ML-r2SCAN+rVV10 gives a (0001)-oriented surface of MgSiTeO6 [P312, no. 149] a specific surface energy of 1.26 J/m².
ML-r2SCAN with HSE06's shift predicts that amorphous SiO2-Y2O3-B2O3 (molar ratio 68.4:25:6.6) (remark: a learned potential made the glass; this method failed a lab check) has an estimated Tauc optical gap of 6.46 eV.
ML-HSE06 + spin-orbit coupling predicts that the GaAs/InAs1−xPx (x = 0.75) interface (substrate: GaAs(001)) (remark: this method failed a lab check) has a conduction-band edge of InAs0.25P0.75 above that of GaAs of -0.25 eV.
ML-HSE06 gives Cs3(CeS3)Cl [Pnma, no. 62] an estimated band-gap energy of 2.27 eV.
ML-r2SCAN+rVV10 gives amorphous SiO2-GeO2-P2O5-HfO2 (molar ratio 46.2:37.6:7.5:8.6) (remark: a learned potential made the glass) a density ρ of 3.22 g/cm3.
ML-r²SCAN gives CuHgInTe3 [Cm, no. 8] an electronic contribution to the dielectric constant from r2SCAN of 13.4.
ML-r²SCAN gives Be3W on amorphous HfO2 with 4.5 O/nm² between them (remark: a learned potential made the glass; this method failed a lab check) an effective work function (EWF) of 3.79 eV.
ML-r²SCAN predicts that TaPPbO6 [C2/m, no. 12] (T = 300 K) has an isotopically pure lattice thermal conductivity of 1.59 W/mK.
ML-r²SCAN predicts that a neutral O vacancy in Pb2UO2(AsO4)2 [P-1] (O-rich) has an E_f of 2.03 eV.
ML-r²SCAN gives Ca2Tc9AsC3 [P-1, no. 2] a formation enthalpy of -0.15 eV atom⁻¹.
ML-HSE06 predicts that Sr2AuInSe4 [Cm] has a formation enthalpy of -1.31 eV atom⁻¹.
ML-r2SCAN+rVV10 predicts that a (10-17)-oriented surface of AuBi2As [R-3m, no. 166] has a specific surface energy of 0.60 J/m².
ML-HSE06 predicts that Mn2GaSbO6 [P21/c, no. 14] has a high-frequency relative permittivity of 4.11.
ML-r2SCAN+rVV10 gives KHgSBr [Pmma] an effective mass of electrons of 0.44 m_0.
ML-r2SCAN+rVV10 with HSE06 band edges predicts that P63/mmc Pm(0001) on P-3m1 Nd2O2Se(01-11) (remark: this method failed a lab check; 4f levels left out) has a barrier height ΦBn of 0.45 eV.
ML-r2SCAN+rVV10 with HSE06 band edges gives rock-salt LiF(100) grown on rhombohedral Ba3As2O8(01-12) a valence-band edge of LiF above that of Ba3As2O8 of -2.30 eV.
ML-r2SCAN+rVV10 with HSE06 band edges gives cubic K2PtCl6(111) grown on tetragonal AgLaOS(001) a valence-band edge of K2PtCl6 above that of AgLaOS of -2.09 eV.
ML-r²SCAN gives V3MoCr4 [Pmmm, no. 47] an intrinsic resistivity at 300 K of 11.1 μΩ-cm.
ML-r2SCAN and r2SCAN+rVV10 gives Si5Bi2Sb3Se9S6 [R-3, no. 148] an ε(0) of 17.8.
ML-r2SCAN+rVV10 predicts that amorphous Si63S37 (remark: a learned potential made the glass) has a density ρ of 2.34 g/cm3.
ML-HSE06 + spin-orbit coupling predicts that the Ge/Si0.5Ge0.375Sn0.125 interface (substrate: InP(001)) (remark: this method failed a lab check) has a conduction-band edge of Si0.5Ge0.375Sn0.125 above that of Ge of 0.02 eV.
ML-r2SCAN with HSE06 band edges gives Au2Ga on O-terminated diamond(110) (remark: this method failed a lab check) a barrier height ΦBn of 3.37 eV.
ML-r2SCAN+rVV10 with HSE06 band edges predicts that Im-3m Mo(111) on P21 HfZrO4(001) [ferroelectric hafnia (100)] (remark: this method failed a lab check) has a barrier height ΦBn of 1.54 eV.
an ML model of the study of adsorption in HSE06 (starting from r2SCAN's structures) predicts that a (101)-oriented surface of MnPd8Cu2 [C2/m, no. 12] has a HSE06 adsorption energy of H of -0.66 eV.
ML-HSE06 + spin-orbit coupling predicts that Zn0.125Mg0.875S0.5Se0.5/Cd0.5Mg0.5S on GaSb(001) (remark: this method failed a lab check) has a conduction-band edge of Cd0.5Mg0.5S above that of Zn0.125Mg0.875S0.5Se0.5 of -0.56 eV.
ML-r²SCAN predicts that Gd3(BO3)2F3 [C2/c, no. 15] (T = 300 K) has an isotopically pure lattice thermal conductivity of 1.88 W/mK.
ML-r²SCAN predicts that Ca3AlP3 [Pnma, no. 62] has an ε(0) of 15.6.
ML-r2SCAN+rVV10 predicts that amorphous S65Sb17Te16Ge2 (remark: a learned potential made the glass) has a formation energy E_f of -0.02 eV atom⁻¹.
ML-r2SCAN+rVV10 predicts that bilayer ZrTe2 (remark: this method failed a lab check) has a work of separation of 0.323 J/m².
ML-r²SCAN gives a (21-30)-oriented surface of HfZnAl [P-6m2, no. 187] a specific surface energy of 1.91 J/m².
ML-r2SCAN+rVV10 predicts that Pnnm FeSe2(101) on F-43m SiC(110) (remark: this method failed a lab check) has a work of separation of 1.60 J/m².
ML-r2SCAN+rVV10 with HSE06 band edges predicts that rhombohedral NaRhO2(10-14) with a cubic TiC(100) overlayer, coincidence cell 3 (remark: this method failed a lab check) has a barrier height ΦBn of 1.89 eV.